Predictions of a model fitted to DFT for possibly hypothetical materials (not first-principles results)

Zn3V2Sr3O15 in C2/c by ML-r2SCAN meta-GGA -> binding energy of the electron polaron 289 meV